Surrogate-model predictions

ML-HSE06 run on zircon, ZrSiO4, Fe at an interstitial site paired with the N_O substitutional defect at nearest-neighbour distance (remark: shallow levels aren't counted) finished: ε(+7/+4) − E_V = 0.28 eV
surrogate HSE06 run on zinc-blende ZnTe, P on the Zn sublattice with substitutional Si on the Zn site as its nearest neighbour (remark: shallow levels aren't counted) finished: transition level above valence band (+3/+1) = 0.57 eV